Surrogate-model predictions

When NdZn (111) on a KCl (100) substrate is calculated with ML-predicted r2SCAN+rVV10 (remark: this method failed a lab check: work of separation), the interfacial work of separation is 0.48 J/m^2. When MoGe₂ (001) on a KI (110) substrate is calculated with ML-predicted r2SCAN+rVV10 (remark: this method failed a lab check: work of separation), the interfacial work of separation is 0.45 J/m^2. We ran ML-predicted r2SCAN+rVV10 on Pnnm CaCl2(100) on I-4 ZnIn2Te4(100) and found that its interfacial work of separation is 0.34 J/m^2. We ran ML-predicted r2SCAN+rVV10 on Er (101̄0) on an ilmenite-type CaSnO₃ (011̄2) substrate (remark: this method failed a lab check: work of separation) and found that its interfacial work of separation is 3.13 J/m^2. When Im-3m Na(111) on P4/mmm TaRu(111) is calculated with ML-predicted r2SCAN+rVV10, the interfacial work of separation is 1.76 J/m^2. When Fd-3m Si(110) on I-42d CuGaTe2(110) is calculated with ML-predicted r2SCAN+rVV10, the interfacial work of separation is 1.24 J/m^2. When K (100) on a PtSn (101̄0) substrate is calculated with ML-predicted r2SCAN+rVV10, the interfacial work of separation is 1.23 J/m^2. We ran ML-predicted r2SCAN+rVV10 on TiSi₂ (111) (Fddd) on a SrNiF₆ (112̄0) substrate (remark: this method failed a lab check: work of separation) and found that its interfacial work of separation is 2.32 J/m^2. When Pm-3m ZrRh3(100) on P-4m2 AlGaAs2(001) [zincblende (100)] is calculated with ML-predicted r2SCAN+rVV10 (remark: this method failed a lab check: work of separation), the interfacial work of separation is 3.25 J/m^2. We ran ML-predicted r2SCAN+rVV10 on an Ag (001)/Ta-terminated TaN (101̄1) (tungsten carbide structure) stack (remark: this method has passed no lab check, and failed one on pairs that react) and found that its interfacial work of separation is 2.82 J/m^2. When Hf₂S (101̄2) on a RbBr (100) substrate is calculated with ML-predicted r2SCAN+rVV10 (remark: this method failed a lab check: work of separation), the interfacial work of separation is 0.59 J/m^2. When Au (100) on a Li₂S (111) substrate is calculated with ML-predicted r2SCAN+rVV10 (remark: this method failed a lab check: work of separation), the interfacial work of separation is 0.73 J/m^2.